Estimates, from a fitted model

Columns: ML-estimated thermal conductivity [W/m·K]; ML-estimated formation enthalpy [eV per atom]; ML-estimated bulk modulus [GPa]
CsDy₃ICl₉ = 0.60 -2.47 20.7
Ba₂SiAl₄ = 5.7 -0.38 43.7
YPdP = 3.08 -1.37 119
Li₃.₆Na₀.₄SrN₂ = 2.75 -0.50 55
Cs₃FeF₆ = 1.07 -2.89 29.9
Sc0.74Yb1.26Sn2O7 = 2.74 -2.86 191
Na3Eu2Cd4As2P3 = 1.50 -0.71 44.1
TlCeSe2 = 1.03 -1.56 39.1
Tl₉YTe₆ = 0.450 -0.47 28.2
SnPbSe₂ (No. 62) = 0.63 -0.46 37.7
CdS0.26O0.74 = 5.1 -1.18 96
Ti₂As₃O₁₂ = 4.67 -2.08 72
Br7Sb6 = 0.81 -0.45 16.9
Zn₂Sn₂B₃As₄P₃ = 7.3 -0.17 88
NdH₆ClO₄ (No. 15) = 1.36 -1.67 41.0
CaIr0.31Pt0.69Se3 = 1.16 -0.92 53